Yb/GaAs(110) interface by ML-r2SCAN -> interfacial energy per unit area (γ$_{int}$) -2.62 J/m2
TiNb on amorphous HfSiO4 by ML-r2SCAN (remark: a learned potential made the glass; this method failed a lab check) -> effective work function of the metal on the dielectric 4.03 eV
Ca3CdGe2O8 (space group P21/c) by ML-r2SCAN -> effective mass of holes 5.0 mₑ
BNiP₃ (space group P-1) by ML-HSE06 -> predicted energy band gap 0.18 eV